Surrogate-model predictions

* θ-Al2O3 in C2/m, beryllium at an aluminum site next to an In_Al substitution: ML-estimated HSE06 (remark: shallow levels aren't counted) +1/0 ionization level above the VBM 0.47 eV
* silicon, Ge_Si substitutional defect as a nearest neighbour of the Mn interstitial: ML-predicted HSE06 (remark: shallow levels aren't counted) +1/0 charge-state transition energy above the VBM 1 eV
* cubic Sc2O3 in Ia-3, nearest-neighbour configuration of a single Si atom replacing Sc and a single Ti atom replacing Sc: ML-predicted HSE06 (remark: shallow levels aren't counted) transition level above valence band (+1/0) 4.64 eV
* alpha-quartz SiO2 in P3221, fluorine substituting for oxygen paired with an extra, interstitial copper atom: surrogate HSE06 (remark: shallow levels aren't counted) (+2/0) level measured from the valence band maximum 3.35 eV